README: all listed values are machine-learned estimates of what the stated method would give and should not be cited as calculations or measurements. Some random noise has been added.

Checked the ML-DFT-HSE06 Eb (positive = bound) for neutral pair from neutral constituents for Li_{i}–V_{As} in aluminum arsenide (AlAs) and got about 1.33 eV.
The ML-DFT-HSE06 result for the Eb (positive if bound) for neutral defects of Co on Ga's site next to Nb on Zn's site in InGaZnO4 (P2/m, an ordered alloy) is about 1.12 eV.
The ML-DFT-HSE06 value of the complex binding energy for neutral pair from neutral constituents (positive = bound) for Cd on Mg's site next to P on O's site in MgO (Fm-3m) is 0.6 eV.
Entry for a missing Si atom next to Ag in an interstitial position in 3C-silicon carbide (#216): ML-DFT-HSE06 binding energy of the complex (neutral pair from neutral constituents, isolated defects minus complex) = 9.0 eV.
If you need the pair binding energy (neutral pair from neutral constituents, energy cost of separating the pair) for the Te-S pair (Te_O–S_O) in sinoite (N2OSi2), ML-DFT-HSE06 gives about -0.5 eV.
The short answer is that the ML-DFT-HSE06 E_bind (neutral pair from neutral constituents, positive if bound) for a vacancy of O next to Se on O's site in β-Ga2O3 (C2/m) is -0.4 eV.
System: the Br(O)–W(i) complex in theta-Al2O3; functional: ML-DFT-HSE06; pair binding energy (energy cost of separating the pair) for neutral pair from neutral constituents: -0.9 eV.
The entry for the Te vacancy and one Sc atom adsorbed on the sheet on neighbouring sites in single-layer MoTe<sub>2</sub> (remark: all defects neutral) records the ML-DFT-HSE06 defect-pair binding energy as 2.3 eV.
Within the ML-DFT-HSE06 approximation, the binding energy Eb (isolated defects minus complex) for neutral pair from neutral constituents for Ta in an interstitial position adjacent to Co substituting for Si in sinoite (disilicon dinitride oxide) takes the value 7.0 eV.
System: Li on Zn's site next to O on Se's site in zinc-blende ZnSe (F-43m); functional: ML-DFT-HSE06; binding energy (positive if they attract) (between neutral defects): 0.8 eV.
